# Output of a DFT surrogate for known or invented materials (not calculations)

When I4$_{1}$/amd Sn(110) covered by P6$_{3}$/mmc Ti$_{2}$GaN(0001), lattice match 4 is calculated with ML-r2SCAN+rVV10 (remark: this method failed a lab check), the work of separation is 3.26 J/m².
We ran ML-r2SCAN on K$_{2}$(ClO$_{4}$)Cl(111) [P4/nmm] and found that its surface energy is 0.17 J/m2.